- amorphous Al2O3–PbO (78.6 mol% Al2O3, 21.4 mol% PbO): ML-r2SCAN+rVV10 (remark: a learned potential made the glass) ΔE_form -3.0 eV/atom